{"compound": "BaPtBi", "space_group": "P63/mmc", "method": "ML-r²SCAN", "phonon-limited resistivity at 300 K [μΩ cm]": 71}
{"compound": "hexagonal Mg₃Co₇B₂", "space_group": "No. 194", "method": "ML-r²SCAN", "phonon-limited resistivity at 300 K [μΩ cm]": 34.0}
{"compound": "rhombohedral MgZrNbB₆", "space_group": "No. 160", "method": "ML-r²SCAN", "phonon-limited resistivity at 300 K [μΩ cm]": 12.0}
{"compound": "rhombohedral Hf₅SeN₄", "space_group": "No. 166", "method": "ML-r²SCAN", "phonon-limited resistivity at 300 K [μΩ cm]": 39.2}
{"compound": "tetragonal Mn₃BeSi₄", "space_group": "No. 123", "method": "ML-r²SCAN", "phonon-limited resistivity at 300 K [μΩ cm]": 23.8}
{"compound": "orthorhombic Gd₂IrTe", "space_group": "No. 62", "method": "ML-PBEsol+SOC", "phonon-limited resistivity at 300 K [μΩ cm]": 108}
{"compound": "trigonal ZrScBeB₃", "space_group": "No. 156", "method": "ML-r²SCAN", "phonon-limited resistivity at 300 K [μΩ cm]": 12.2}
{"compound": "KTi4S8", "space_group": "R-3m", "method": "ML-PBEsol+SOC", "phonon-limited resistivity at 300 K [μΩ cm]": 93}
{"compound": "tetragonal NiAg₂", "space_group": "No. 139", "method": "ML-r²SCAN", "phonon-limited resistivity at 300 K [μΩ cm]": 3.64}
{"compound": "hexagonal Ir₂Cd", "space_group": "No. 194", "method": "ML-r²SCAN", "phonon-limited resistivity at 300 K [μΩ cm]": 23.4}
{"compound": "orthorhombic SrSnAu", "space_group": "No. 63", "method": "ML-GGA-PBEsol", "phonon-limited resistivity at 300 K [μΩ cm]": 32.1}
{"compound": "W5Re2C7", "space_group": "P-6m2", "method": "ML-GGA-PBEsol", "phonon-limited resistivity at 300 K [μΩ cm]": 12.9}
{"compound": "Ta7LaO8", "space_group": "Fm-3m", "method": "ML-GGA-PBEsol", "phonon-limited resistivity at 300 K [μΩ cm]": 40.8}
{"compound": "orthorhombic Tm₄GaTe₂", "space_group": "No. 63", "method": "ML-r²SCAN", "phonon-limited resistivity at 300 K [μΩ cm]": 115}
{"compound": "monoclinic CaCu", "space_group": "No. 11", "method": "ML-r²SCAN", "phonon-limited resistivity at 300 K [μΩ cm]": 11.7}
{"compound": "cubic HoTa₆Al₂Ir₃C₅", "space_group": "No. 221", "method": "ML-r²SCAN", "phonon-limited resistivity at 300 K [μΩ cm]": 55}
{"compound": "rhombohedral LaMn₇GaGe₇", "space_group": "No. 166", "method": "ML-r²SCAN", "phonon-limited resistivity at 300 K [μΩ cm]": 92}
{"compound": "LaMg3PdPt3N8", "space_group": "P-43m", "method": "ML-r²SCAN", "phonon-limited resistivity at 300 K [μΩ cm]": 85}
{"compound": "hexagonal TaFe₃", "space_group": "No. 187", "method": "ML-PBEsol+SOC", "phonon-limited resistivity at 300 K [μΩ cm]": 42.7}
{"compound": "hexagonal Sc₂Os₁₂P₇", "space_group": "No. 174", "method": "ML-r²SCAN", "phonon-limited resistivity at 300 K [μΩ cm]": 119}
{"compound": "trigonal KAu₄Ga₄", "space_group": "No. 164", "method": "ML-r²SCAN", "phonon-limited resistivity at 300 K [μΩ cm]": 26.3}
{"compound": "Ba3Ni2B3Pd10Pt3", "space_group": "P4/nmm", "method": "ML-r²SCAN", "phonon-limited resistivity at 300 K [μΩ cm]": 26.7}
{"compound": "tetragonal YAu₂", "space_group": "No. 139", "method": "ML-PBEsol+SOC", "phonon-limited resistivity at 300 K [μΩ cm]": 11.2}
{"compound": "hexagonal Rb₆Na₂Al₃Cu₃", "space_group": "No. 187", "method": "ML-GGA-PBEsol", "phonon-limited resistivity at 300 K [μΩ cm]": 34.8}
{"compound": "hexagonal LaNiAs", "space_group": "No. 187", "method": "ML-r²SCAN", "phonon-limited resistivity at 300 K [μΩ cm]": 61}
{"compound": "orthorhombic Y₄Ni₂SbTe₃As₂", "space_group": "No. 65", "method": "ML-r²SCAN", "phonon-limited resistivity at 300 K [μΩ cm]": 52}
{"compound": "hexagonal Ho₁₀SnGeSe₁₀", "space_group": "No. 187", "method": "ML-r²SCAN", "phonon-limited resistivity at 300 K [μΩ cm]": 40.7}
{"compound": "Rh3Sn2Bi", "space_group": "P-62m", "method": "ML-r²SCAN", "phonon-limited resistivity at 300 K [μΩ cm]": 14.0}
{"compound": "cubic ScCoPdZn", "space_group": "No. 216", "method": "ML-r²SCAN", "phonon-limited resistivity at 300 K [μΩ cm]": 15.7}
{"compound": "hexagonal MgTi₂MoN₂", "space_group": "No. 194", "method": "ML-GGA-PBEsol", "phonon-limited resistivity at 300 K [μΩ cm]": 42.5}
{"compound": "cubic TaOs", "space_group": "No. 227", "method": "ML-PBEsol+SOC", "phonon-limited resistivity at 300 K [μΩ cm]": 32.9}
{"compound": "trigonal Ti₇Ge", "space_group": "No. 156", "method": "ML-r²SCAN", "phonon-limited resistivity at 300 K [μΩ cm]": 163}